ML-r2SCAN+U predicts that CuMnAlO6 in C2/c has a formation energy per atom of -1.7 eV atom⁻¹. ML-r2SCAN+rVV10 gives monolayer ZrNCl on Nb2CS2 a Wad (unrelaxed) of 0.3 J/m2. ML-r2SCAN+rVV10 with HSE06 band edges gives R-3m RbSmO2(10-14) on I-42d AgGaSe2(103) (remark: 4f levels left out) an Ev(RbSmO2) - Ev(AgGaSe2) of -0.7 eV. ML-r2SCAN+rVV10 gives Ba2Rh2Sn in Immm an incompressibility of 60 GPa. ML-DFT (r2SCAN) predicts that a neutral v_As center in As5Ca5Mn3Zn2 in Cmmm (in the arsenic-rich limit) has an energy of formation of 3.5 eV. ML-r2SCAN with HSE06's shift gives non-crystalline Si0.79Y0.21O1.9 (remark: a learned potential made the glass; this method failed a lab check) an estimated Tauc gap of 6.6 eV. ML-DFT (r2SCAN) predicts that Ba3Al2MoO9 in C2/c (remark: without LO-TO splitting) has a highest Γ-point phonon frequency of 909 1/cm. ML-r2SCAN, quasi-harmonic to first order gives N2TiY in R-3m a mean linear thermal expansion coefficient at 300 K from r2SCAN of 9 ×10⁻⁶ K⁻¹. ML-GW (G0W0@r2SCAN) gives Li2MgSi in F-43m an estimated band-gap energy of 0.7 eV. ML-r2SCANh gives calcium molybdate in I41/a an electronic contribution to the dielectric constant of 3.6. ML-RPBE predicts that the (0001) surface of Ca3AlN3 in P63/m has a ΔE_H (RPBE) of -0.4 eV. ML-r2SCAN with HSE06 band edges gives a Mn_Ge center in ordered HgGe0.5Si0.5P2 in I-4 (at the chemical potential limit most favorable to the defect) (remark: further charges may be stable) an energy of defect formation with the Fermi level at the gap centre of 1.0 eV. ML-hybrid DFT (HSE06) predicts that GaGeLaZn2 in P4/nmm has an estimated band-gap energy of 0.0 eV. ML-DFT (r2SCAN) gives CuNb14Ti in P4/mmm a ħω_p of 5.5 eV. ML-DFT (r2SCAN) gives gallium antimonide (110) with an YNi3 overlayer an interfacial energy of -0.1 J/m2. ML-RPBE predicts that the (100) surface of Ti7MoN8 in Fm-3m has a ΔE_H (RPBE) of -0.4 eV. ML-r2SCAN+rVV10 with HSE06 band edges gives a gadolinium titanate (100)/lead telluride (100) junction (remark: 4f levels left out) an Ev(Gd2Ti2O7) - Ev(PbTe) of -3.0 eV. ML-DFT (r2SCAN) predicts that Al4Au2Pd3Si in P-4m2 has an estimated band-gap energy of 0.0 eV. ML-r2SCAN, quasi-harmonic to first order predicts that Lu4N5Ti in Immm has a mean linear thermal expansion coefficient at 300 K from r2SCAN of 8 ×10⁻⁶ K⁻¹. ML-DFT (r2SCAN) gives AlGaN2(10-10) with a PdSn overlayer an interfacial energy of 2.0 J/m2. ML-DFT (r2SCAN) gives Rh at infinite dilution in niobium in I-43m a solution enthalpy referenced to the pure solute element of -1.4 eV. ML-r2SCAN+rVV10 predicts that RuPt2AsAl4 in I-42m has a rigidity modulus of 55 GPa. ML-DFT (r2SCAN) gives an amorphous SiO2/HfO2 gate stack with 75% Pm–25% Yb oxide dipole layer (remark: a learned potential made the glass; this method failed a lab check; the HfO2 is largely crystalline) a shift in threshold voltage of -0.49 V. ML-DFT (r2SCAN) predicts that OsPZr in Pnma has a mean linear CTE at 300 K of 7 ×10⁻⁶ K⁻¹. ML-DFT (r2SCAN) predicts that the H4S2Ta5 (101) surface in I4/mmm has an E_ads of OH (r2SCAN) of -1.5 eV. ML-r2SCAN+rVV10 gives Pm-3m TiRu(110) on Pm-3m BaZrO3(110), fit 2 (remark: this method failed a lab check) a work of separation W_sep of 2.2 J/m2. ML-r2SCAN+rVV10 gives the AgBi2NiZn (001) surface in Cm a surface energy of 0.6 J/m2. ML-DFT (r2SCAN) gives AlAuS2 in R-3m a mh of 0.5 m_0. ML-DFT (r2SCAN) gives the TeTi2 (10-10) surface in P-62m a surface energy of 0.7 J/m2. ML-r2SCAN with hybrid band edges predicts that an amorphous Ge0.7Zr0.3O2/4H-SiC stack (remark: a learned potential made the glass; this method failed a lab check) has a conduction band offset (Ge0.7Zr0.3O2 relative to 4H-SiC) of 0.4 eV. ML-DFT (r2SCAN) predicts that BaSrYBiO6 in P222 has a mh of 3 m_0. an ML model of a learned potential predicts that amorphous Si75V25 oxynitride with 20% N has a ρ of 2.7 g/cm^3.